Surrogate-model predictions

## Re(0001) on a LaOF(100) substrate
estimated r2SCAN+rVV10 results
remark: this method failed a lab check: work of separation
work of interfacial separation: 1.12 J/m^2

## SrPd$_2$(100) on a HfRu(100) substrate
estimated r2SCAN+rVV10 results
work of interfacial separation: 3.59 J/m^2

## Pm-3n Mo3Si(111) on Pm-3m LaPb3(111)
estimated r2SCAN+rVV10 results
work of interfacial separation: 2.54 J/m^2

## Hf$_5$Ge$_3$(0001) on a PtIn$_2$(111) substrate
estimated r2SCAN+rVV10 results
work of interfacial separation: 3.15 J/m^2

## MgCu$_2$(110) on a Ca$_3$AsN(100) substrate
estimated r2SCAN+rVV10 results
remark: this method failed a lab check: work of separation
work of interfacial separation: 2.09 J/m^2

## Fe$_3$Al(110) on a Bi$_2$O$_2$Se(103) substrate
estimated r2SCAN+rVV10 results
remark: this method failed a lab check: work of separation
work of interfacial separation: 2.03 J/m^2

## Ta$_2$Si(112) on a Lu(0001) substrate
estimated r2SCAN+rVV10 results
work of interfacial separation: 3.7 J/m^2

## AlB$_2$(0001) on a K(110) substrate
estimated r2SCAN+rVV10 results
work of interfacial separation: 1.32 J/m^2

## I4/mmm Ba2PbO4(001) on Cmcm Sr2Ta2O7(010)
estimated r2SCAN+rVV10 results
work of interfacial separation: 0.78 J/m^2

## Zr$_5$Al$_3$C(10$\bar{1}$0) on a MgO$_2$H$_2$(0001) substrate
estimated r2SCAN+rVV10 results
remark: this method failed a lab check: work of separation
work of interfacial separation: 0.4 J/m^2

## Ta-terminated tungsten carbide-structured TaN(0001)/Pt(111) interface
estimated r2SCAN+rVV10 results
remark: this method has passed no lab check, and failed one on pairs that react
work of separation (WoS): 6.36 J/m^2

## Ti$_4$O$_5$(101) on a Rh$_2$P(111) substrate
estimated r2SCAN+rVV10 results
work of interfacial separation: 3.44 J/m^2

## YSi(010)/Sb(0001) interface
estimated r2SCAN+rVV10 results
remark: this method has passed no lab check, and failed one on pairs that react
work of separation (WoS): 1.21 J/m^2

## Pm-3m ZrIr3(111) on Pm-3m RuAl(100)
estimated r2SCAN+rVV10 results
work of interfacial separation: 4.98 J/m^2

## WSi$_2$(001) on a HfSiS(001) substrate
estimated r2SCAN+rVV10 results
work of interfacial separation: 0.87 J/m^2

## P-3m1 Pr2O2S(01-11) on R-3m LaCuO2(01-12)
estimated r2SCAN+rVV10 results
work of interfacial separation: 1.04 J/m^2